Estimates for ideal, clean interfaces

Formula, Method, Remark, Interfacial work of separation [J/m²]
aluminum niobate (20-1) [C2/m]/hafnium oxide (010) [Pbca], ML-r2SCAN+rVV10, -, 1.2
Fm-3m HoS(100) on P2/c ScTaO4(110), ML-r2SCAN+rVV10, this method failed a lab check: work of separation, 1.2
iron (110) bonded to lithium fluoride (001), ML-r2SCAN+rVV10, this method failed a lab check: a work of adhesion's change between two substrates, 0.4
cobalt (0001) [P6_3/mmc]/gallium antimonide (110) [F-43m], ML-r2SCAN+rVV10, this method failed a lab check: work of separation, 2.1
LiAlSi (100) [F-43m]/potassium aurate (010) [Pmmm], ML-r2SCAN+rVV10, -, 1.4
platinum digermanide (010) [Pnnm]/CsAgO (110) [I4/m], ML-r2SCAN+rVV10, this method failed a lab check: work of separation, 0.5
I4/mcm CuAl2(110) on Fm-3m VH2(110), ML-r2SCAN+rVV10, -, 2.4
I4/mcm Zr2Ni(110) on Im-3m Cs(100), ML-r2SCAN+rVV10, -, 0.8